Surrogate-model predictions (not simulated directly):

Calculations on LiNaCu2Br4 (space group I-42m) with ML-r²SCAN with spin–orbit coupling yield a valence-band spin-splitting constant of 0.084 eV Å.

With ML-r²SCAN+rVV10, we obtain for the neutral oxygen vacancy in Ba2YBiO6 (space group P2_1/c) a vacancy-induced Δμ_tot of 0.00 μB.

With ML-r2SCAN, we obtain for CoY2Se4 (space group I-4) a Poisson's ratio ν of 0.30.

Calculations on TlP5 (space group Pmc21) with ML-r2SCAN yield an elastic tensor component C33 of 41 GPa.

With ML-r2SCAN, we obtain for Mn2PdSi (space group P312) a FM stabilisation energy against the most favourable competing order of -71 meV per magnetic atom.

Calculations on Sc2RhF4 (space group C2/m) with ML-r2SCAN yield a reflectance at 450 nm of 22 %.

With ML-r2SCAN, we obtain for Ag6LuBi (space group Pmm2) a visible light transmittance of a 10 nm film of 24 %.

With ML-HSE06 with spin–orbit coupling, we obtain for the Si1−xSnx (x = 0.03125)/germanium heterojunction, pseudomorphic on Si0.75Ge0.25(001) a predicted band gap E_g of Ge of 0.57 eV.

With ML-HSE06, we obtain for chlorine incorporated on the sulfur sublattice in disodium sulfide (space group Fm-3m) (remark: further charges may be stable) a (+/0) thermodynamic transition level below the conduction band edge of 0.1 eV.

Calculations on In2SiTe (space group I-42d) with ML-r²SCAN+rVV10 and r²SCAN yield an effective mass of the electron polaron of 0.06 mₑ.

Calculations on LaAgCu2Sn (space group I-4m2) with ML-r2SCAN yield a T_D of 218 K.

Calculations on GeBr2F10 (space group P21/c) with ML-r²SCAN+rVV10 yield a vibrational free energy at 1000 K of -299 meV/atom.

With ML-r2SCAN, we obtain for NbV2Co9 (space group P4/mmm) a solar absorptance of an opaque sample of 35 %.

Calculations on Fe8AuB8 (space group Pn-3) with ML-r2SCAN yield an interband part of Im ε(ω) at a photon energy of 5 eV of 9.

Calculations on Mn4Ni15Sn (space group P4/mmm) with ML-r2SCAN yield a lowest volume plasmon energy E_p of 12 eV.

With ML-r²SCAN+U, we obtain for Mg2CuO4 (space group Cmmm) a vibrational free energy at 298 K of 56 meV/atom.

With ML-r²SCAN+rVV10, we obtain for CsKHfSe3 (space group C2/c) (at 300 K) a percentage of lattice thermal conductivity from wave-like tunnelling of 20.

Calculations on the nickel antimonide (10-10)/SrTiN2(001) contact with ML-r²SCAN+rVV10 with HSE06 band edges (remark: this method failed a lab check) yield a φ_Bp of 0.5 eV.

With ML-r²SCAN+rVV10, we obtain for Mg3AlSb (space group Cmmm) a volume-normalised absorption cross-section of a small spherical particle in water over 700–1350 nm of 4.3 μm²/μm³.

Calculations on NaHoS2 (space group R-3m) (temperature: 300 K) with ML-r²SCAN+rVV10 yield a thermal diffusivity of the lattice of 2.7 mm²/s.

Calculations on Sr3Zn4Ge4 (space group Pmm2) with ML-r2SCAN yield a minimum unscreened plasma energy over polarizations of 1.2 eV.

Calculations on Cr8Ga9Ge3Pd4 (space group Amm2) with ML-r2SCAN yield a magnon bandwidth of 316 meV.

Calculations on Cs4Gd3Cd4InSe12 (space group P21/c) with ML-r²SCAN+rVV10 yield a m_e* along c of 0.5 mₑ.

With ML-HSE06, we obtain for BiMgGaS4 (space group P-4) a predicted lowest direct bandgap of 2.8 eV.

With ML-r²SCAN+rVV10, we obtain for Mg2GaAg4AuS8 (space group I-4) an elastic tensor component C12 of 63 GPa.

With ML-r2SCAN, we obtain for Sc2Mg2Ru (space group I4/mmm) an interband part of Im ε(ω) at a photon energy of 1.25 eV of 32.

With ML-r²SCAN+U, we obtain for Ba2VZnAsO8 (space group C2/c) a maximum integrated spin magnetization within an atomic sphere of 0.9 μB.

With ML-r²SCAN+rVV10 shifted to the HSE06 gap, we obtain for Ba2OTe (space group Cmc2_1) a predicted optical absorption onset relative to E_g of 0.14 eV.

Calculations on LaBiTe4As2O10 (space group P4/nmm) with ML-r²SCAN+rVV10 yield a predicted volume deformation potential of the band gap a_V of 1.1 eV.

With ML-r²SCAN+U, we obtain for ordered SrIn0.5Al0.5O3 (space group P2_1/c) a vibrational free energy at 50 K of 57 meV/atom.

With ML-r2SCAN, we obtain for Ba2Zn3AsIr5 (space group C2/m) a ρλ product along the best axis of 20 ×10⁻¹⁶ Ω m².

With ML-r2SCAN, we obtain for KLiCeF6 (space group P-3) an energy separation to the next conduction band of 0.0 eV.